Machine-learning estimates for real and hypothetical materials

With ML-DFT-r2SCAN, we obtain for Pd6Si2P (space group P-62m) a predicted band gap Eg of 0.00 eV.

Calculations on Zn on Se's site in ZnSc2Se4 (space group Fd-3m) with ML-r²SCAN with HSE06 band edges (remark: further charges may be stable) yield a (+/0) defect level above the top of the valence band of 1.13 eV.

Calculations on LiPd2Pb (space group Fm-3m) with ML-DFT-r2SCAN yield a formation energy per atom of -0.44 eV per atom.

Calculations on K3Li4Ba4Zn4RhF24 (space group P-43m) with ML-DFT-r2SCAN yield a bulk modulus of 75 GPa.

With ML-r²SCAN, with HSE06's ε∞, we obtain for Tm4Sb3AsO16 (space group P21) a static dielectric constant κ of 13.9.

With ML-DFT-r2SCAN, we obtain for BaSbO3 (space group Fm-3m) (remark: without LO-TO splitting) a highest phonon wavenumber at q = 0 (without LO–TO splitting) of 569 cm-1.

Calculations on the (010) surface of V3N (space group C2221) with ML-DFT-r2SCAN yield a vacuum work function of 4.08 eV.

With ML-DFT-r2SCAN, we obtain for amorphous Se85Al15 oxynitride with 28% N (remark: a learned potential made the glass) a dielectric constant κ (static) of 9.0.

Calculations on amorphous Ge28Se59Te13 with ML-r²SCAN with HSE06's shift (remark: a learned potential made the glass; this method failed a lab check) yield a predicted optical gap E_opt from Tauc extrapolation of 1.39 eV.

With ML-DFT-r2SCAN, we obtain for Ti3Mn2Rh (space group P4/mmm) a predicted band gap Eg of 0.00 eV.

Calculations on CaCo2GeSi (space group I4mm) with ML-DFT-r2SCAN yield a bulk modulus of 106 GPa.

With ML-DFT-r2SCAN, we obtain for Sr and Ta on each other's sites in SrMg3Ta2Nb6O24 (space group P3) (charge: 0) an E_f (close antisite pair) of 3.91 eV.

Calculations on the TiN(100)–WSSe monolayer (Se side down) interface with ML-r²SCAN+rVV10 yield an ideal work of separation (unrelaxed) of 0.55 J/m².

Calculations on amorphous Ba86Si14 oxide with ML-r²SCAN+rVV10 (remark: a learned potential made the glass) yield a formation energy of -2.97 eV per atom.

Calculations on Rb2NaAlH6 (space group Fm-3m) with ML-DFT-r2SCAN yield an effective mass of a hole (m*h) of 1.28 mₑ.

Calculations on Na3Sc2TiAlMo2O12 (space group P4122) with ML-DFT-r2SCAN yield an ε_elec from r2SCAN of 4.89.

Calculations on F-43m CdTe(110) on R-3c CaCO3(10-14) with ML-r²SCAN+rVV10 (remark: this method failed a lab check) yield a work of separation W_sep of 0.34 J/m².

With ML-DFT-HSE06, we obtain for Rb2CuVTe2Se2 (space group C2/c) an ion-clamped dielectric constant of 5.58.

With ML-r²SCAN with hybrid band edges, we obtain for a-Ti0.9Hf0.1O2/GaN (remark: a learned potential made the glass; this method failed a lab check) a band offset CBM(Ti0.9Hf0.1O2) − CBM(GaN) of 0.65 eV.

With ML-DFT-HSE06, we obtain for SrCa2Bi6Te12 (space group P-1) a predicted band gap Eg of 1.23 eV.

With ML-DFT-HSE06, we obtain for F on S's site in Ga2S3 (space group P61) (remark: further charges may be stable) a (+/0) defect level above the top of the valence band of 1.89 eV.

With ML-r²SCAN+rVV10 with HSE06 band edges, we obtain for P-43m Cu3VS4(100) on P4/nmm SnO(001) a band offset VBM(Cu3VS4) − VBM(SnO) of -0.76 eV.

With ML-r²SCAN+rVV10, we obtain for EuCd2I6 (space group C2/m) an electron effective mass m* of 0.47 mₑ.

Calculations on glassy silicon aluminum boron oxynitride (Si0.5Al0.44B0.06O0.987N0.509) with ML-DFT-r2SCAN (remark: a learned potential made the glass) yield a dielectric constant κ (static) of 7.24.

With ML-DFT-HSE06, we obtain for amorphous Ge25Si18Se57 (remark: a learned potential made the glass) a predicted band gap excluding tail states of 2.29 eV.

With ML-r²SCAN+rVV10 with HSE06 band edges, we obtain for cubic ZnS(110) covered by Bi4Te3(10-14) a band offset VBM(Bi4Te3) − VBM(ZnS) of 1.79 eV.

With ML-DFT-r2SCAN, we obtain for NiCuC (space group P4/nmm) a bulk modulus of 212 GPa.

Calculations on Hg3ZrTe2Br6 (space group P21/c) with ML-r²SCAN+rVV10 yield a bulk modulus of 19.8 GPa.

Calculations on BaNb3O6 (space group P-62m) with ML-DFT-r2SCAN (remark: without LO-TO splitting) yield a highest phonon wavenumber at q = 0 (without LO–TO splitting) of 676 cm-1.

Calculations on glassy Te0.9Ti0.07Al0.03 with ML-DFT-r2SCAN (remark: a learned potential made the glass) yield a dielectric constant κ (static) of 34.5.

With ML-r²SCAN with HSE06's shift, we obtain for glassy silicon barium boron aluminum oxynitride (Si0.83Ba0.06B0.06Al0.05O0.923N0.641) (remark: a learned potential made the glass; this method failed a lab check) a predicted optical gap E_opt from Tauc extrapolation of 5.19 eV.

Calculations on Tl(0001)/NaCl(001) with ML-r²SCAN+rVV10 with HSE06 band edges yield a Schottky barrier height for electrons of 2.48 eV.